ML estimates for possibly hypothetical materials

[ML-r2SCAN meta-GGA] WRuC2 (#2): estimated energy gap = 0.00 eV
[ML-r2SCAN meta-GGA] Ti3Pd5 on a 4H-SiC(000-1) substrate: interfacial energy = 1.48 J/m^2
[ML-r2SCAN meta-GGA] P6ON5 (P-62m): resistivity ρ at 300 K = 39.9 micro-ohm cm
[ML-r2SCAN+rVV10] K(110) on SiC(11−20) (4H structure) (remark: this method failed a lab check): interfacial cleavage energy = 0.98 J/m^2
[ML-r2SCAN+rVV10 with HSE06 band edges] YSb3S6 (#11), N substituting for S (N(S)), at the allowed chemical potentials that minimize its formation energy (remark: further charges may be stable): formation energy (EF = Eg/2) = 2.07 eV
[ML-r2SCAN+rVV10 with HSE06 band edges] P4/nmm LaOBr(001) on P3121 Te(10-10): valence-band offset (LaOBr minus Te) = -3.03 eV
[ML-r2SCAN+rVV10] Na2SnTeS2 (Cmc21), (221) surface, from the bulk band edges: E_vac − E_VBM = 5.56 eV
[ML-r2SCAN+rVV10 with HSE06 band edges] smirnite (Bi2O2(TeO3)), Cl substituting for O (Cl(O)), at the allowed chemical potentials that minimize its formation energy (remark: further charges may be stable): formation energy (EF = Eg/2) = 0.79 eV
[ML-r2SCAN meta-GGA] Y2MgZn16CuIr (#65): plasma frequency = 4.20 eV
[an ML model of the study of adsorption in HSE06 (starting from r2SCAN's structures)] CoZn2AlS4 (P-42m), (001) surface: HSE06 adsorption energy of CO = -0.46 eV
[ML-r2SCAN+rVV10] YAgSnSe3 (#156): ΔHf = -1.04 eV atom⁻¹
[ML-r2SCAN+rVV10 with HSE06 band edges] P-3m1 PtSe2(0001) on I4/mmm Pr2O2Te(103), fit 2 (remark: this method failed a lab check; 4f levels left out): n-type SBH = 2.00 eV
[ML-r2SCAN meta-GGA] BaMg2Ga2N4(010) surface (#8), from the bulk band edges: E_vac − E_VBM = 4.27 eV
[ML-r2SCAN+rVV10 with HSE06 band edges] MgAl2O4(111) with a ThSe(100) overlayer (remark: this method failed a lab check): n-type SBH = 1.94 eV
[ML-r2SCAN+U+rVV10] K2CuCr2O8 (P-1): G = 16.1 GPa
[ML-r2SCAN meta-GGA] SrCa3Bi4Se8F4(001) surface (#59), from the bulk band edges: E_vac − E_VBM = 5.49 eV